Machine-learning estimates, not calculations

crystal	functional	remark	ideal work of separation [J m⁻²]
Ru (0001) (P6_3/mmc) deposited on SrV2O6 (100) (Pnma)	ML-r2SCAN+rVV10	this method failed a lab check: work of separation	0.8
IrGe4 (0001) (P3_121) deposited on Zr2Se (010) (Pnnm)	ML-r2SCAN+rVV10	-	2.8